ML-r²SCAN+rVV10 with HSE06 band edges predicts that a vanadium-on-zirconium substitution in orthorhombic ZrSnS<sub>3</sub> (Pnma) (remark: further charges may be stable) has a (0/+1) CTL below the CBM of 1.50 eV. ML-DFT-HSE06 predicts that In on Cd's site in AgCuCdGeSe4 (I-4) (remark: further charges may be stable) has a (0/+1) CTL below the CBM of 0.00 eV. ML-DFT-HSE06 predicts that an aluminum-on-zinc substitution (AlZn) in tetragonal ordered Mg<sub>0.5</sub>Zn<sub>0.5</sub>Se (P-4m2) (remark: further charges may be stable) has a (0/+1) CTL below the CBM of 0.01 eV. ML-DD-RSH-CAM gives a rhenium-on-tungsten substitution (ReW) in tetragonal RbBaYWO<sub>6</sub> (P4/nmm) (remark: further charges may be stable) a (0/+1) CTL below the CBM of 1.72 eV. ML-DFT-HSE06 gives Sn on As's site in Sr3As4 (Fdd2) (remark: further charges may be stable) a (0/+1) CTL below the CBM of 0.96 eV. ML-DFT-HSE06 gives a samarium-on-mercury substitution (SmHg) in orthorhombic Hg<sub>2</sub>BeTe<sub>3</sub> (Cmc2<sub>1</sub>) (remark: further charges may be stable; 4f levels left out) a (0/+1) CTL below the CBM of 0.03 eV. ML-r²SCAN with HSE06 band edges gives a ruthenium interstitial (Ru<sub>i</sub>) in triclinic AgCa<sub>2</sub>Ru<sub>3</sub>O<sub>8</sub>(OH) (P-1) (remark: further charges may be stable) a (0/+1) CTL below the CBM of 0.70 eV. ML-DD-RSH-CAM predicts that a chlorine-on-oxygen substitution (ClO) in tetragonal indium monoxide (I4/mmm) (remark: further charges may be stable) has a (0/+1) CTL below the CBM of 0.09 eV. ML-DFT-HSE06 gives O vacancy in KInMo3O8 (P3m1) (remark: further charges may be stable) a (0/+1) CTL below the CBM of 1.54 eV. ML-DFT-HSE06 gives an yttrium-on-barium substitution (YBa) in rhombohedral Ba<sub>3</sub>W<sub>2</sub>O<sub>9</sub> (R-3c) (remark: further charges may be stable) a (0/+1) CTL below the CBM of 1.12 eV. ML-DFT-HSE06 gives a bromine-on-selenium substitution (BrSe) in rhombohedral indium monoselenide (R3m) (remark: further charges may be stable) a (0/+1) CTL below the CBM of 0.02 eV. ML-DFT-HSE06 gives an oxygen-on-arsenic substitution (OAs) in trigonal BaMg<sub>5</sub>As<sub>4</sub> (P-3m1) (remark: further charges may be stable) a (0/+1) CTL below the CBM of 0.03 eV. ML-DFT-HSE06 gives N vacancy in Zn2SnMoN4 (Pmn21) (remark: further charges may be stable) a (0/+1) CTL below the CBM of 0.64 eV. ML-DFT-HSE06 predicts that a cobalt-on-calcium substitution (CoCa) in tetragonal calcium silicon nitride (I-42d) (remark: further charges may be stable) has a (0/+1) CTL below the CBM of 4.10 eV. ML-r²SCAN with HSE06 band edges gives a magnesium-on-barium antisite (MgBa) in orthorhombic BaMgO<sub>2</sub> (Pnma) (remark: further charges may be stable) a (0/+1) CTL below the CBM of 4.02 eV. ML-r²SCAN with HSE06 band edges predicts that a nitrogen-on-oxygen substitution (NO) in monoclinic SrGa<sub>2</sub>Si<sub>2</sub>O<sub>8</sub> (C2/c) (remark: further charges may be stable) has a (0/+1) CTL below the CBM of 4.41 eV.